Surrogate-model predictions

surrogate DFT (r2SCAN) predicts that interstitial Mo (Mo_i) diffusion in monoclinic ZrO2 (P21/c) (6+ charge state) has a migration barrier of 2.22 eV.
ML-hybrid DFT (HSE06) gives a Fe–Ga defect pair (Fe_Zn–Ga_S) in zincblende ZnS (F-43m) (remark: shallow levels aren't counted) a (1+/0) CTL above the VBM of 1.01 eV.
ML-hybrid DFT (HSE06) predicts that S on O's site next to Sc on Ti's site in rutile TiO2 (P42/mnm) (remark: shallow levels aren't counted) has a (3+/1+) CTL below the CBM of 1.99 eV.
estimated hybrid DFT (HSE06) predicts that Si on N's site next to Zn on Ga's site in wurtzite GaN (P63mc) (remark: shallow levels aren't counted) has a (2+/0) CTL above the VBM of 1.09 eV.
estimated hybrid DFT (HSE06) gives Ge on Si's site next to interstitial Mn in 4H-SiC (P63mc) a pairing energy ((Ge_Si–Mn_i)¹⁻ from Ge_Si⁰ + Mn_i¹⁻, > 0 is attractive) of -0.02 eV.
surrogate DFT (r2SCAN) predicts that Y migration by the vacancy mechanism in ZnO (P63mc) (wurtzite, on Zn's site, paired with a vacancy of Zn, charge -1) has a migration barrier of 1.28 eV.
ML-hybrid DFT (HSE06) gives Ti on La's site next to interstitial Li in hexagonal La2O3 (P-3m1) a pairing energy ((Ti_La–Li_i)¹⁻ from Ti_La¹⁻ + Li_i⁰, > 0 is attractive) of 0.5 eV.
estimated hybrid DFT (HSE06) gives a Fe–Mg defect pair (Fe_Hf–Mg_Zr) in HfZrO4 (Pc) (ordered alloy structure) a pairing energy ((Fe_Hf–Mg_Zr)¹⁺ from Fe_Hf¹⁺ + Mg_Zr⁰, > 0 is attractive) of 0.69 eV.